About these data: all values are estimated by a machine-learned model of the named method and are neither calculated nor measured. Some random noise has been added.

Estimated work of separation (relaxed separated slabs minus the joined interface, per unit area, with the impurity on its preferred side) for an overlayer of Cu(111) on Y2O3(110) (bixbyite structure) with N at a coverage of 0.64 ML at the buried interface (remark: this method failed a lab check: a work of adhesion's change between two substrates) (estimated r2SCAN+rVV10): about 0.22 J/m2.
With estimated r2SCAN, the minimum segregation energy (interface minus semiconductor interior, at the most favourable site) for a substitutional Ge atom at the plane of contact between NbRh3 and Si(100) (remark: an idealized interface) is about 0.02 eV.
Within estimated r2SCAN, the bulk-to-interface segregation energy for YGe (CrB type) on Si(100) with an extra Au atom between lattice sites at the interface (remark: an idealized interface) comes to -2.7 eV.
The overall cluster binding energy (all species neutral, positive when more stable than the fully separated parts) for a single Al3AsV defect in diamond cubic Si (Fd-3m), according to estimated HSE06, is 5.04 eV.
For a single Zn atom replacing Si at the interface of SiGe(100) with an overlayer of Cr3Ge (A15) (remark: an idealized interface), the dopant segregation energy (best interface site relative to the semiconductor interior, negative if the interface is preferred) expected from estimated r2SCAN is -1.1 eV.
The estimated r2SCAN relaxed separation work (lower of the values for leaving the impurity on the film or on the substrate) for Rh(111) bonded to TiO2(101) (rutile structure) with N at 1/3 monolayer coverage in between (remark: not checked against measurements) is about 0.67 J/m2.
Question: For Cl$_\text{i}$–Te$_\text{F}$ in fluorite CaF$_2$, what is the complex binding energy (neutral pair from neutral constituents, isolated defects minus complex) in estimated HSE06? Answer: about 2.1 eV.
The estimated HSE06 result for the Eb (> 0 is attractive) for neutral defects of Li on Si's site next to interstitial Ru in diamond cubic Si (Fd-3m) is 2.9 eV.
In the estimated r2SCAN description of Ir(111)/Ti-terminated Ti5Si3(10-11) (Mn5Si3 structure) with F impurities at 4.1e14 cm⁻² between film and substrate (remark: not checked against measurements), the relaxed work of adhesion is about 2.9 J/m2.
Entry for CuZn(110)/Ni2B(101) (CuAl2 structure) with Zr at a coverage of 0.25 ML between film and substrate (remark: this method has passed no lab check, and failed one on pairs that react): estimated r2SCAN+rVV10 work of separation after relaxation = about 2.91 J/m2.
For Hf on Ge's site next to La on Ge's site in diamond-cubic Ge (Fd-3m), estimated HSE06 gives the binding energy for neutral defects (isolated defects minus complex) as about 2.5 eV.
Evaluating the E_bind for neutral defects (positive if bound) for tellurium substituting for selenium complexed with antimony substituting for selenium in 2H-WSe₂ with estimated HSE06 gives 0.48 eV.
The binding energy (positive if they attract) (between neutral defects) that estimated HSE06 assigns to Sb replacing Al paired with interstitial N in wurtzite AlN (P6<sub>3</sub>mc, No. 186) is 4.0 eV.
The estimated r2SCAN prediction for the bulk-to-interface transfer energy (dopant energy at the best interface site minus that in the semiconductor) of an extra Pd atom between lattice sites at the interface of Ni3Sb (relaxed from COD 1537947) on Si(100) (remark: an idealized interface) is about -1.4 eV.
For the relaxed separation work (lower of the values for leaving the impurity on the film or on the substrate) for the K(110)-on-MgO(110) (rock salt structure) interface carrying Cl at an areal density of 12.5 nm^-2 (remark: this method failed a lab check: a work of adhesion's change between two substrates), the estimated r2SCAN+rVV10 value is 0.5 J/m2.
If estimated HSE06 is used for the Fe interstitial added to a vacancy decorated with three Sb on adjacent substitutional sites in Si (remark: all defects neutral), the resulting interstitial-to-cluster binding energy is 2.0 eV.
